# Machine-learning estimates for materials that may not exist (not simulated directly)

Task: estimate the ML-r2SCAN and HSE06 result for trigonal SrTa₂Te₃RuO₁₅ [No. 149].
Answer: ε_s 17.2

Task: estimate the ML-HSE06 + spin-orbit coupling result for the interface of In₀.₀₆₂₅Al₀.₆₈₇₅Ga₀.₂₅Sb with In₀.₃₇₅Al₀.₅Ga₀.₁₂₅As₀.₈₇₅P₀.₁₂₅ on a (001) GaAs substrate (remark: this method failed a lab check).
Answer: conduction band lineup (second layer measured from the first layer) 0.19 eV

Task: estimate the ML-r2SCAN+rVV10 with HSE06 band edges result for Pnma nickel monosilicide (111)/Pnma strontium indate (100), fit 2 (remark: this method failed a lab check).
Answer: Φ_Bn 0.26 eV

Task: estimate the ML-r2SCAN+rVV10 result for amorphous La67Bi33 oxynitride with 76% N (remark: a learned potential made the glass).
Answer: Young's modulus E 53 GPa

Q: What does ML-r2SCAN+U and HSE06 give for tetragonal MoNa₃O₄Cl [No. 129]?
A: The ε_s is 6.02.

Task: estimate the ML-DFT (r2SCAN) result for tetragonal ScSrSe [No. 129].
Answer: compression modulus 41.7 GPa

Task: estimate the ML-hybrid DFT (HSE06) result for orthorhombic CuNb₃S [No. 63].
Answer: predicted band gap 0.00 eV

Q: What does ML-DFT (r2SCAN) give for orthorhombic V₃NiNaO₉ [No. 40] (remark: without LO-TO splitting)?
A: The highest phonon wavenumber at q = 0 (without LO–TO splitting) is 1013 cm⁻¹.

Q: What does ML-DFT (r2SCAN) give for a monoclinic Ir₂Ba₃C(131) slab [No. 15]?
A: The work function φ is 2.30 eV.

Q: What does ML-DFT (r2SCAN) give for monoclinic Sn₂GaGe₂ [No. 3]?
A: The E_f is 0.04 eV atom⁻¹.

Task: estimate the ML-DFT (r2SCAN) result for hexagonal neodymium mononitride [No. 186].
Answer: isotopically pure average lattice thermal conductivity at 300 K (r2SCAN, BTE) 46 W/mK

Task: estimate the ML-DFT (r2SCAN) result for orthorhombic Y₃Mg₆FeSi₃Ni₂ [No. 63].
Answer: unscreened plasma frequency 2.27 eV

Q: What does ML-r2SCAN+U give for orthorhombic SnFeO₃Cl [No. 38]?
A: The compression modulus is 79 GPa.

Q: What does ML-r2SCAN+rVV10 give for CuH21C28N5O7 [R-3]?
A: The hole mass is 18.2 m₀.

Q: What does ML-r2SCAN with HSE06's shift give for amorphous Si₀.₈Ca₀.₂OxNy (N/(N+O) = 0.63) (remark: a learned potential made the glass; this method failed a lab check)?
A: The predicted Tauc band gap is 4.90 eV.

Q: What does ML-DFT (r2SCAN) give for the silicon(110)–AuGa interface?
A: The specific interface energy γ_i is 0.73 J/m2.